Estimates, from a fitted model

fwiw the ML-estimated high-frequency relative permittivity of Ba3Mo0.8W0.2NbO8.5 (R-3m, #166) is 3.9
The room-temperature ML-estimated electronic dielectric constant for GaN0.7As0.3 is approximately 8.9.
Caption: Cs1.92Ag0.08CrO4 unit cell. ML-estimated high-frequency relative permittivity: 3.1.
ML-estimated dielectric constant ε_∞ of Ti(ClO)2 (space group Cc, #9) is 3.69 at RT.
Hi all, just a reminder that the ML-estimated optical dielectric constant of Y0.96Sc0.04Cl3 is 2.9.
ML-estimated electronic dielectric constant (Cl12Cs7I3W2): 2.41